ML estimates for possibly hypothetical materials (not simulated directly).

Within ML-DFT (r2SCAN), Au4Rh8Al15Mg6 (C2/m) is found to have a stiffness matrix element C13 of 83 GPa. Within ML-DFT (r2SCAN), La6Mg2In3Cu4Ag2 (P4/mmm) is found to have a Q_LSP (−ε′/ε″) at 633 nm of 0.34. NaSbSeO6 (P-31c) was studied in ML-hybrid DFT (HSE06), where its estimated SOC-corrected minimum direct gap equals 4.43 eV. MoO2(100) (P21/c)/Ca4Bi2O(001) (I4/mmm) was studied in ML-r²SCAN+rVV10 with HSE06 band edges (remark: this method failed a lab check), where its Schottky barrier height for holes equals -0.28 eV. RbPbCl3 (Pnma) was studied in ML-r²SCAN+rVV10 shifted to the HSE06 gap, where its absorption coefficient at 589 nm from direct transitions equals 0.0 per μm. Within ML-DFT (r2SCAN), V2Cr2CaS8 (Imm2) is found to have an E_ZPE of 43.1 meV per atom. InPt5Mg2 (P21/m) was studied in ML-DFT (r2SCAN), where its maximum plasma frequency equals 4.23 eV. Within ML-r²SCAN+rVV10, In3Y2I5Cl10 (P21/c) is found to have a c-axis hole effective mass of 6.3 m₀.